Machine-learning estimates, not calculations

alpha-Al2O3 (space group R-3c), Cd on Al's site next to Hf on Al's site by estimated HSE06 → binding energy, neutral complex from neutral partners 6.46 eV
GeO2 (space group P42/mnm), Pt interstitial in charge state 0, rutile by ML-estimated r2SCAN → migration barrier 0.73 eV
tetragonal SrTiO3, 1NN complex of the Te-on-O substitution with the Hf_Sr substitutional defect by ML-predicted HSE06 (remark: shallow levels aren't counted) → transition level above valence band (+4/+2) 1.45 eV
monoclinic ZrO2 (space group P21/c), first-neighbour pair formed by one Mg atom in place of a host Zr atom and the Mn_i defect by ML-predicted HSE06 → binding energy for Mg_Zr(-2) + Mn_i(0) → Mg_Zr–Mn_i(-2) 0.52 eV
β-Ga2O3, nearest-neighbor pair of interstitial Fe and Fe substituting for Ga by ML-estimated HSE06 → energy released by the reaction Fe_Ga(0) + Fe_i(+1) → Fe_Ga–Fe_i(+1) 0.26 eV
monoclinic HfO2, I on O's site next to interstitial F by ML-HSE06 (remark: shallow levels aren't counted) → transition level below conduction band (+4/+2) 4.96 eV
bulk 2H-MoS2, fluorine interstitial beside a tantalum atom occupying a molybdenum site by estimated HSE06 → binding energy of the pair in charge state -2 -0.32 eV
zinc-blende GaAs (space group F-43m), Ca substituting for Ga next to substitutional Nb on the Ga sublattice by surrogate HSE06 (remark: shallow levels aren't counted) → ε(+1/0) measured down from the conduction band edge 0.65 eV
YF3 (space group Pnma), Ga migration by the interstitial mechanism, orthorhombic, charge -1 by ML-HSE06 → migration energy 0.75 eV
h-BN, extra, interstitial Cu atom next to an extra, interstitial H atom by surrogate HSE06 → binding energy (positive if they attract) (Cu_i(+1) + H_i(0) → Cu_i–H_i(+1)) 1.73 eV
HfZrO4 (space group Pc), single Zn atom replacing Hf as a nearest neighbour of the B_Zr substitutional defect, an ordered alloy by ML-HSE06 (remark: shallow levels aren't counted) → transition level above valence band (+1/0) 0.98 eV
diamond-cubic Ge (space group Fd-3m), cobalt interstitial paired with an iron atom at an interstitial site by ML-predicted HSE06 → binding energy (positive if they attract) (Co_i(+1) + Fe_i(+1) → Co_i–Fe_i(+2)) -0.07 eV
C (space group Fd-3m), N on C's site next to interstitial Mn by surrogate HSE06 → binding energy for E_F pinned at the conduction band's bottom 2.78 eV
SnO2 (space group P42/mnm), +4 state of Pt in interstitial configuration, rutile by ML-estimated HSE06 → migration barrier 1.59 eV
cuprite Cu2O, Si replacing a Cu atom beside substitutional C on the Cu sublattice by ML-predicted HSE06 (remark: shallow levels aren't counted) → ε(+1/0) above the valence band maximum 0.93 eV
hexagonal La2O3 (space group P-3m1), P on O's site next to Y on La's site by ML-HSE06 → binding energy (Fermi level at mid-gap) 0.46 eV
zinc-blende AlAs, complex of Li at an Al site and a Lu_Al substitution by ML-predicted HSE06 → energy released by the reaction Li_Al(0) + Lu_Al(0) → Li_Al–Lu_Al(0) 0.19 eV
wurtzite GaN, P_N substitution paired with yttrium in place of one gallium atom by surrogate HSE06 (remark: shallow levels aren't counted) → ε(+1/0) measured down from the conduction band edge 2.78 eV
TiC (space group Fm-3m), Ta_Ti–V_Ti complex, rock-salt by ML-predicted r2SCAN → kinetic barrier to long-range diffusion 5.27 eV
diamond cubic Si, Cu_i-N_i pair by ML-HSE06 (remark: shallow levels aren't counted) → transition level above valence band (+2/+1) 0.01 eV
α-quartz SiO2 (space group P3221), As on O's site next to P on Si's site by surrogate HSE06 → pair binding energy at total charge -2 0.9 eV
SiC, interstitial As atoms carrying total charge +1, 4H by estimated r2SCAN → migration barrier 1.98 eV
wurtzite AlN, -5 state of Ag substituting Al and migrating via a Al vacancy by ML-predicted HSE06 → hopping barrier for long-range diffusion 2.31 eV
wurtzite ZnO (space group P63mc), yttrium substituting for zinc beside tantalum replacing a zinc atom by ML-HSE06 (remark: shallow levels aren't counted) → transition level above valence band (+4/+3) 1.33 eV